Machine-learning estimates, not calculations

P-6m2 MoP(0001) on P42/nmc ZrO2(101); surrogate r2SCAN+rVV10 (remark: this method failed a lab check: work of separation); work of separation 2.01 J/m²
Au (100)/BaSnF₆ (101̄0); surrogate r2SCAN+rVV10 (remark: this method failed a lab check: work of separation); work of separation 0.3 J/m²